Estimates for ideal, clean interfaces

{"compound": "tetragonal MgSiAs2(110)/trigonal CaMg2N2(10-11)", "method": "surrogate r2SCAN+rVV10", "work of separation [J/m2]": 0.89}
{"compound": "hexagonal YSi2(10-10)/cubic BaSnO3(100)", "method": "surrogate r2SCAN+rVV10", "remark": "this method failed a lab check: work of separation", "work of separation [J/m2]": 1.52}
{"compound": "tetragonal NbAs(101)/cubic PbTe(100)", "method": "surrogate r2SCAN+rVV10", "remark": "this method failed a lab check: work of separation", "work of separation [J/m2]": 1.34}
{"compound": "P6/mmm HfB2(10-11) on Pm-3m TbHg(111)", "method": "surrogate r2SCAN+rVV10", "work of separation [J/m2]": 2.86}
{"compound": "cubic TlBr(110)/tetragonal InGaP2(112) [zincblende (110)]", "method": "surrogate r2SCAN+rVV10", "work of separation [J/m2]": 0.65}
{"compound": "hexagonal Ru7B3(0001)/tetragonal YVO4(100)", "method": "surrogate r2SCAN+rVV10", "remark": "this method failed a lab check: work of separation", "work of separation [J/m2]": 1.39}
{"compound": "Pm-3n Nb3Pt(111) on R-3m YOF(0001)", "method": "surrogate r2SCAN+rVV10", "remark": "this method failed a lab check: work of separation", "work of separation [J/m2]": 1.02}
{"compound": "P-4m2 CdZnTe2(001) [zincblende (100)] on F-43m AlSb(110)", "method": "surrogate r2SCAN+rVV10", "work of separation [J/m2]": 0.5}
{"compound": "Ir(111)/CaTiO3(100)", "method": "surrogate r2SCAN+rVV10", "remark": "this method failed a lab check: a work of adhesion's change between two substrates", "work of separation [J/m2]": 1.06}
{"compound": "orthorhombic LaScO3(001)/orthorhombic BiInO3(010)", "method": "surrogate r2SCAN+rVV10", "work of separation [J/m2]": 2.68}
{"compound": "Cu(111)/Ta2O5(111)", "method": "surrogate r2SCAN+rVV10", "remark": "this method failed a lab check: a work of adhesion's change between two substrates", "work of separation [J/m2]": 0.93}
{"compound": "tetragonal Pt3Ge(112)/tetragonal Cr5B3(001)", "method": "surrogate r2SCAN+rVV10", "work of separation [J/m2]": 4.75}